Output of a DFT surrogate for real and hypothetical materials (not first-principles results)

Q: What does ML-r2SCAN+rVV10 with HSE06 band edges give for Pm-3m AuZn(100) on Fd-3m Ge(111), fit 4 (remark: this method failed a lab check)?
A: The electron barrier height is 0.71 eV.

Q: What does ML-r2SCAN+rVV10 with HSE06 band edges give for ScS(100)/GaTe(20-1) (remark: this method failed a lab check)?
A: The electron barrier height is 0.33 eV.

Task: estimate the ML-r2SCAN+rVV10 with HSE06 band edges result for Ta4AlC3(0001)/SrTiN2(001) (remark: this method failed a lab check).
Answer: electron barrier height 0.28 eV

Task: estimate the ML-r2SCAN+rVV10 with HSE06 band edges result for Pd20Te7(10-11)/InAs(111)A (remark: this method failed a lab check).
Answer: electron barrier height -0.13 eV

Q: What does ML-r2SCAN+rVV10 with HSE06 band edges give for P-3m1 Sc2C(0001) on F-43m GaSb(100) (remark: this method failed a lab check)?
A: The electron barrier height is 0.45 eV.

Task: estimate the ML-r2SCAN+rVV10 with HSE06 band edges result for Ni3P(100)/CsF(100) (remark: this method failed a lab check).
Answer: electron barrier height 2.32 eV

Q: What does ML-r2SCAN+rVV10 with HSE06 band edges give for body-centered cubic W(100)/SiC(110) (F-43m) (remark: this method failed a lab check)?
A: The electron barrier height is 0.60 eV.

Q: What does ML-r2SCAN+rVV10 with HSE06 band edges give for Hf(10-10)/cubic CdS(110) (remark: this method failed a lab check)?
A: The electron barrier height is -0.07 eV.

Task: estimate the ML-r2SCAN+rVV10 with HSE06 band edges result for Gd2BiO2(001)/SnF4(001) (remark: this method failed a lab check; 4f levels left out).
Answer: electron barrier height -0.07 eV

Task: estimate the ML-r2SCAN+rVV10 with HSE06 band edges result for ScB2(10-11)/CaTe(100) (remark: this method failed a lab check).
Answer: electron barrier height 0.48 eV

Task: estimate the ML-r2SCAN+rVV10 with HSE06 band edges result for Nb(110)/BaCu2Se2(001) (remark: this method failed a lab check).
Answer: electron barrier height 0.98 eV

Task: estimate the ML-r2SCAN+rVV10 with HSE06 band edges result for MoSi2(001)/BaTe(100) (remark: this method failed a lab check).
Answer: electron barrier height 0.78 eV

Task: estimate the ML-r2SCAN+rVV10 with HSE06 band edges result for Mg(0001)/Sr2TiO4(001), lattice match 2 (remark: this method failed a lab check).
Answer: electron barrier height 0.09 eV

Task: estimate the ML-r2SCAN+rVV10 with HSE06 band edges result for Sc2C(0001)/CaCN2(11-20) (remark: this method failed a lab check).
Answer: electron barrier height 1.22 eV

Q: What does ML-r2SCAN+rVV10 with HSE06 band edges give for CrO2(100)/BP(100) (remark: this method failed a lab check)?
A: The electron barrier height is 1.48 eV.

Q: What does ML-r2SCAN+rVV10 with HSE06 band edges give for LaZn5(0001)/SnO2(110) (remark: this method failed a lab check)?
A: The electron barrier height is -0.47 eV.

Task: estimate the ML-r2SCAN+rVV10 with HSE06 band edges result for Ti(0001)/Ba3P4(100) (remark: this method failed a lab check).
Answer: electron barrier height 0.36 eV

Task: estimate the ML-r2SCAN+rVV10 with HSE06 band edges result for TaP(101)/BAl3C3(0001) (P6_3/mmc) (remark: this method failed a lab check).
Answer: electron barrier height 1.01 eV

Q: What does ML-r2SCAN+rVV10 with HSE06 band edges give for Mo(110)/AlSb(111)A, lattice match 3 (remark: this method failed a lab check)?
A: The electron barrier height is 0.97 eV.

Task: estimate the ML-r2SCAN+rVV10 with HSE06 band edges result for MoGe2(100)/CaSb2O6(10-12) (remark: this method failed a lab check).
Answer: electron barrier height 0.56 eV

Q: What does ML-r2SCAN+rVV10 with HSE06 band edges give for FePt(101)/Bi2Te3(0001) (remark: this method failed a lab check)?
A: The electron barrier height is -0.74 eV.

Q: What does ML-r2SCAN+rVV10 with HSE06 band edges give for Pm-3m TiRu(100) on C2/c YNbO4(010) (remark: this method failed a lab check)?
A: The electron barrier height is 0.71 eV.

Task: estimate the ML-r2SCAN+rVV10 with HSE06 band edges result for ScSb(100)/Ar(111) (remark: this method failed a lab check).
Answer: electron barrier height 3.52 eV

Task: estimate the ML-r2SCAN+rVV10 with HSE06 band edges result for I4/mmm NbPd3(112) on P3221 SiO2(01-11) (remark: this method failed a lab check).
Answer: electron barrier height 3.60 eV